ML-r²SCAN+rVV10 predicts that Co5SiP2 (P1, No. 1) has a predicted band gap of 0.00 eV. ML-r²SCAN with HSE06 band edges gives the BePd/Si(111) metal-semiconductor junction, with H segregated at the interface (remark: this method failed a lab check) an electron barrier of 0.59 eV. ML-HSE06 hybrid DFT gives MgCo5O8 (I-4m2) an electronic permittivity of 5.18. an ML model of the study of adsorption in HSE06+D4 (starting from r²SCAN's structures) predicts that a (100) slab of ordered Rb0.5K0.5NH2 (Pm, No. 6) has an adsorption energy of OH by HSE06+D4 of 0.54 eV.